# Output of a DFT surrogate for materials that may not exist (not first-principles results)

crystal  space group  case  functional  remark  result
SbZnAgSe3  Cm  (010) facet  ML-DFT-r2SCAN  -  valence band maximum below the vacuum level 5.56 eV
Hf3O2N  P-3m1  -  ML-r2SCAN+rVV10  -  formation energy from the elements -2.39 eV/atom
NiAl(110) on Si2N2O(010) (sinoite structure)  -  -  ML-r2SCAN+rVV10 with HSE06 band edges  -  n-type Schottky barrier 4.09 eV
Ba4Ti3O10  Fmm2  Ca on O's site  ML-r2SCAN with HSE06 band edges  further charges may be stable  ε(1+/0) − Ev 3.54 eV